Surrogate-model predictions

α-quartz SiO2, P at a site normally held by Si next to an interstitial K atom by ML-estimated HSE06 => energy lowering upon pairing, P_Si(-1) + K_i(+1) → P_Si–K_i(0) 2.17 eV
HfZrO4 [Pc], 1NN complex of a single Si atom replacing Hf with substitutional Fe on the Zr site, an ordered alloy by ML-HSE06 => binding energy of the pair in charge state -5 -0.52 eV
bixbyite In2O3, nearest-neighbour pair of substitutional Ba on the In site and the F interstitial by ML-estimated HSE06 => binding energy (positive if they attract) (Ba_In(-1) + F_i(-1) → Ba_In–F_i(-2)) 0.21 eV
zinc-blende GaSb [F-43m], complex of Na substituting for Ga and Sn at a Ga site by ML-estimated HSE06 => energy lowering upon pairing, Na_Ga(-2) + Sn_Ga(+1) → Na_Ga–Sn_Ga(-1) 0.43 eV
β-SiC, first-neighbour pair formed by one Co atom in an interstitial position and Cl on the C sublattice by ML-predicted HSE06 (remark: shallow levels aren't counted) => (+4/+3) level measured from the valence band maximum 0.62 eV
ZnTe [F-43m], vanadium migration by the interstitial mechanism, zinc-blende, charge +1 by ML-estimated r²SCAN => migration barrier 0.92 eV
A-type La2O3, Li_i defect and a single Cr interstitial on neighbouring sites by ML-predicted HSE06 => pair binding energy (Cr_i(+2) + Li_i(+1) → Cr_i–Li_i(+3)) -0.05 eV
ceria (CeO2) [Fm-3m], N on O's site next to interstitial vanadium (V, which isn't a vacancy) by surrogate HSE => binding energy of the complex for N_O⁻¹ + vanadium_i⁺² -> (N_O-vanadium_i)⁺¹ (energy cost of separating the pair) 1.03 eV
zinc-blende InP, P on In's site next to Sc on In's site by surrogate HSE06 => binding energy (positive if they attract) (P_In(+2) + Sc_In(0) → P_In–Sc_In(+2)) 0.04 eV
m-ZrO2, complex of interstitial Cu and interstitial Mn by ML-predicted HSE06 => binding energy (positive if they attract) (Cu_i(-1) + Mn_i(-1) → Cu_i–Mn_i(-2)) 0.42 eV
zinc-blende SiGe [F-43m], single F interstitial in the first coordination shell of Sn occupying one Si site, an ordered alloy by ML-predicted HSE06 => fixed-charge binding energy (q = -1) 0.06 eV
wurtzite GaN, Hf atom occupying a Ga site paired with Te substituting for N by surrogate HSE06 => binding energy (positive if they attract) (Hf_Ga(+1) + Te_N(+1) → Hf_Ga–Te_N(+2)) -0.57 eV
diamond, complex of the Cu interstitial and one N atom in an interstitial position at nearest-neighbour separation by estimated HSE06 (remark: shallow levels aren't counted) => energy of the 0/-1 transition above the valence band top 4.8 eV
monoclinic Ga2O3, Ta-on-Ga substitution as a nearest neighbour of the Cl_O substitutional defect by ML-estimated HSE06 => energy released by the reaction Cl_O(+1) + Ta_Ga(0) → Cl_O–Ta_Ga(+1) -0.04 eV
polar orthorhombic HfO2, C_O-K_Hf complex by ML-estimated HSE06 => binding energy (positive if they attract) (C_O(+1) + K_Hf(-3) → C_O–K_Hf(-2)) 1.69 eV
TiO2, +2 state of interstitial W, anatase by ML-estimated HSE06 => migration barrier 1.95 eV
AlAs [F-43m], -1 state of P on Al moving with a neighbouring V_Al, zinc-blende by ML-r2SCAN => migration barrier 2.45 eV
BN [F-43m], vacancy of B next to interstitial Li by ML-HSE06 (remark: shallow levels aren't counted) => charge transition level (-1/-2) below the conduction band minimum 3.2 eV
2H-WS2, Be_W-N_S pair by estimated HSE06 => fixed-charge binding energy (q = -2) -0.32 eV
Cu2O [Pn-3m], In on interstitial sites [+3], cuprite by ML-predicted r2SCAN => diffusion barrier 0.56 eV
β-Si3N4, Mg_Si-Re_Si complex by estimated HSE06 (remark: shallow levels aren't counted) => (+1/0) level measured from the valence band maximum 0.64 eV
α-Al2O3 [R-3c], first-neighbour pair formed by a single C atom replacing Al and the Sb_Al substitutional defect by ML-HSE06 (remark: shallow levels aren't counted) => ε(0/-1) referenced to the valence band edge 4.88 eV
SrTiO3 [I4/mcm], phosphorus migration by the interstitial mechanism, tetragonal, charge +3 by ML-predicted r2SCAN => diffusion barrier 1.21 eV
GaP [F-43m], Hf_Ga + V_Ga complex in charge state -2, zinc-blende by ML-estimated r2SCAN => long-range migration barrier 2.12 eV